Machine-learning estimates for materials that may not exist (not calculations)

ML-r2SCAN+rVV10 with HSE06 band edges gives the cubic Na(100)/cubic NaCl(100) contact, fit 2 (remark: this method failed a lab check) an electron barrier of 1.1 eV.

ML-r2SCAN+rVV10 with HSE06 band edges predicts that the cubic FeNi3(100)/monoclinic Ba2TiO4(010) contact, fit 3 (remark: this method failed a lab check) has an electron barrier of 2.5 eV.